Output of a DFT surrogate for materials that may not exist.

When Mn6NiPt3 in P2/m is calculated with ML-r2SCAN+rVV10, the estimated bandgap energy is 0.00 eV.

We ran ML-r2SCAN on Pa3Ru2RhBi3 in P-62m and found that its estimated bandgap energy is 0.00 eV.